# Surrogate-model predictions for possibly hypothetical materials (not simulated directly)

compound & method & remark & estimated optical band gap E$_g$ from the Tauc plot [eV] \\
\hline
amorphous As$_{26}$Ga$_{38}$Se$_{36}$ & ML-r2SCAN with HSE06's shift & a learned potential made the glass; this method failed a lab check & 1.37 \\
amorphous Sr$_{0.57}$Si$_{0.43}$O$_x$N$_y$ (N/(N+O) = 0.4) & ML-r2SCAN with HSE06's shift & a learned potential made the glass; this method failed a lab check & 3.74 \\
amorphous PbO-TiO$_2$-SiO$_2$-Nb$_2$O$_5$ (32.8 mol% TiO$_2$, 21.9 mol% SiO$_2$ and 9.3 mol% Nb$_2$O$_5$, balance PbO) & ML-r2SCAN with HSE06's shift & a learned potential made the glass; this method failed a lab check & 3.91 \\
amorphous Sb29B27Co26Ni18 oxide & ML-r2SCAN with HSE06's shift & a learned potential made the glass; this method failed a lab check & 3.76 \\
amorphous Al$_2$O$_3$-SiO$_2$-BaO (29.9 mol% Al$_2$O$_3$ and 26 mol% BaO, balance SiO$_2$) & ML-r2SCAN with HSE06's shift & a learned potential made the glass; this method failed a lab check & 6.11 \\
amorphous Al$_{12}$As$_{23}$Se$_{65}$ & ML-r2SCAN with HSE06's shift & a learned potential made the glass; this method failed a lab check & 1.62 \\
amorphous Zr54Ti19La18Al9 oxide & ML-r2SCAN with HSE06's shift & a learned potential made the glass; this method failed a lab check & 4.55 \\
amorphous Ge$_{45}$Se$_{21}$Sn$_{27}$Te$_7$ & ML-r2SCAN with HSE06's shift & a learned potential made the glass; this method failed a lab check & 0.29 \\
amorphous Nb$_2$O$_5$-TiO$_2$ (37.9 mol% Nb$_2$O$_5$, balance TiO$_2$) & ML-r2SCAN with HSE06's shift & a learned potential made the glass; this method failed a lab check & 4.08 \\
amorphous Hf$_{0.76}$Sr$_{0.14}$Mg$_{0.1}$O$_{1.76}$ & ML-r2SCAN with HSE06's shift & a learned potential made the glass; this method failed a lab check & 5.55 \\
amorphous HfO$_2$-SiO$_2$-Nb$_2$O$_5$ (30.9 mol% SiO$_2$ and 10.5 mol% Nb$_2$O$_5$, balance HfO$_2$) & ML-r2SCAN with HSE06's shift & a learned potential made the glass; this method failed a lab check & 4.52 \\
amorphous Mg48As44In8 oxide & ML-r2SCAN with HSE06's shift & a learned potential made the glass; this method failed a lab check & 4.13 \\
amorphous La$_2$O$_3$-Al$_2$O$_3$-SiO$_2$ (34.7 mol% SiO$_2$ and 25.6 mol% Al$_2$O$_3$, balance La$_2$O$_3$) & ML-r2SCAN with HSE06's shift & a learned potential made the glass; this method failed a lab check & 5.95 \\
amorphous As9S55Te31Sb5 & ML-r2SCAN with HSE06's shift & a learned potential made the glass; this method failed a lab check & 0.98 \\
amorphous Ti$_{56}$W$_{44}$ & ML-r2SCAN with HSE06's shift & a learned potential made the glass; this method failed a lab check & 2.88 \\
amorphous B$_{0.83}$Ti$_{0.17}$O$_{1.585}$ & ML-r2SCAN with HSE06's shift & a learned potential made the glass; this method failed a lab check & 4.89 \\
amorphous Ta$_2$O$_5$-TeO$_2$-B$_2$O$_3$ (38.7 mol% TeO$_2$ and 7.3 mol% B$_2$O$_3$, balance Ta$_2$O$_5$) & ML-r2SCAN with HSE06's shift & a learned potential made the glass; this method failed a lab check & 4.29 \\
amorphous SnO$_2$-GeO$_2$-ZnO-WO$_3$ (24 mol% GeO$_2$, 22 mol% ZnO and 12 mol% WO$_3$, balance SnO$_2$) & ML-r2SCAN with HSE06's shift & a learned potential made the glass; this method failed a lab check & 3.32 \\
amorphous Ge49Si27Ti15Te9 oxide & ML-r2SCAN with HSE06's shift & a learned potential made the glass; this method failed a lab check & 4.70 \\
amorphous Ta$_2$O$_5$-ZnO-TiO$_2$ (38.9 mol% Ta$_2$O$_5$ and 16.7 mol% TiO$_2$, balance ZnO) & ML-r2SCAN with HSE06's shift & a learned potential made the glass; this method failed a lab check & 4.48 \\
amorphous TeO$_2$-Ta$_2$O$_5$-TiO$_2$ (23.5 mol% Ta$_2$O$_5$ and 7.4 mol% TiO$_2$, balance TeO$_2$) & ML-r2SCAN with HSE06's shift & a learned potential made the glass; this method failed a lab check & 3.81 \\
amorphous Hf61La29B10 oxide & ML-r2SCAN with HSE06's shift & a learned potential made the glass; this method failed a lab check & 5.56 \\
amorphous Ge$_{23}$Se$_{25}$Te$_{52}$ & ML-r2SCAN with HSE06's shift & a learned potential made the glass; this method failed a lab check & 0.84 \\
amorphous B$_2$O$_3$/MgO-doped SiO$_2$ (18.3 mol% B$_2$O$_3$ and 4.7 mol% MgO) & ML-r2SCAN with HSE06's shift & a learned potential made the glass; this method failed a lab check & 7.89 \\
amorphous Si$_{0.67}$Mg$_{0.2}$P$_{0.13}$O$_x$N$_y$ (N/(N+O) = 0.55) & ML-r2SCAN with HSE06's shift & a learned potential made the glass; this method failed a lab check & 5.10 \\
amorphous Ca83Se17 oxide & ML-r2SCAN with HSE06's shift & a learned potential made the glass; this method failed a lab check & 4.23 \\
amorphous Al$_{14}$Ge$_{21}$Sb$_{46}$Se$_{19}$ & ML-r2SCAN with HSE06's shift & a learned potential made the glass; this method failed a lab check & 0.47 \\
amorphous Si76Al24 oxynitride with 77% N & ML-r2SCAN with HSE06's shift & a learned potential made the glass; this method failed a lab check & 4.79 \\
amorphous Si57Zr39Ba4 oxide & ML-r2SCAN with HSE06's shift & a learned potential made the glass; this method failed a lab check & 5.73 \\
amorphous Ge$_9$S$_{56}$Te$_{35}$ & ML-r2SCAN with HSE06's shift & a learned potential made the glass; this method failed a lab check & 0.98 \\
amorphous Al$_2$O$_3$-TiO$_2$-SrO-HfO$_2$ (19 mol% TiO$_2$, 15.9 mol% SrO and 6.3 mol% HfO$_2$, balance Al$_2$O$_3$) & ML-r2SCAN with HSE06's shift & a learned potential made the glass; this method failed a lab check & 4.52 \\
amorphous Ge$_{10}$Sb$_{76}$Ti$_{14}$ & ML-r2SCAN with HSE06's shift & a learned potential made the glass; this method failed a lab check & 0.72 \\